Machine-learning estimates for materials that may not exist.

According to ML-r²SCAN+rVV10 with HSE06 band edges, I-42m Ag2BaGeS4(100) on Pm-3m BaSnO3(100), fit 4 has a VBO (Ag2BaGeS4 relative to BaSnO3) of 2.6 eV.
At the ML-r²SCAN+rVV10 with HSE06 band edges level, Fm-3m RbCl(110) on I4122 CdAs2(100) shows a VBO (RbCl relative to CdAs2) of -3.5 eV.